Machine-learning estimates, not calculations

P63/mmc Tl(10-11) on I4/mmm BaO2(110) by surrogate r²SCAN+rVV10 (remark: this method failed a lab check: work of separation) → work of interfacial separation 0.43 J m-2
CaHI(001) covered by Fe2B(001) by surrogate r²SCAN+rVV10 (remark: this method failed a lab check: work of separation) → work of interfacial separation 0.3 J m-2
TlBr(100) covered by Fe(110) by surrogate r²SCAN+rVV10 (remark: this method failed a lab check: work of separation) → work of interfacial separation 0.62 J m-2
P6/mmm ScB2(10-11) on Pbcn W2C(101) by surrogate r²SCAN+rVV10 → work of interfacial separation 4.04 J m-2
I4/mmm Cs2HgO2(110) on P63mc PbI2(0001) by surrogate r²SCAN+rVV10 → work of interfacial separation 0.22 J m-2
Ta-terminated tungsten carbide-type TaN(10−12)–AgMg(110) interface by surrogate r²SCAN+rVV10 (remark: this method has passed no lab check, and failed one on pairs that react) → work of separation (WoS) 2.61 J m-2
Fm-3m Al(111) on Pnma CaTiO3(100) by surrogate r²SCAN+rVV10 (remark: this method failed a lab check: work of separation) → work of interfacial separation 1.13 J m-2
Cmc21 Sr2Nb2O7(010) on Fddd Ag2SO4(011) by surrogate r²SCAN+rVV10 → work of interfacial separation 0.84 J m-2
Pm-3m ScPd3(100) on P4/nmm SnO(001) by surrogate r²SCAN+rVV10 (remark: this method failed a lab check: work of separation) → work of interfacial separation 2.07 J m-2
Ti6Ge5(010) covered by Hf5Si3(10-10) by surrogate r²SCAN+rVV10 → work of interfacial separation 4.79 J m-2
ZrTe(10-11) covered by Ti6O(10-10) by surrogate r²SCAN+rVV10 → work of interfacial separation 2.91 J m-2
polar orthorhombic hafnia-type HfO2(110)–Au(111) interface by surrogate r²SCAN+rVV10 (remark: this method failed a lab check: a work of adhesion's change between two substrates) → work of separation (WoS) 1.03 J m-2
R32 Ni3Se2(11-20) on P-3m1 Ag2F(01-11) by surrogate r²SCAN+rVV10 → work of interfacial separation 1.88 J m-2
ZnSnF6(01-12) covered by Ba3As2O8(0001) by surrogate r²SCAN+rVV10 → work of interfacial separation 0.35 J m-2
Fm-3m Al(100) on Im-3m Nb(111) by surrogate r²SCAN+rVV10 → work of interfacial separation 3.7 J m-2
ScS(100) covered by TiTc(111) by surrogate r²SCAN+rVV10 → work of interfacial separation 2.64 J m-2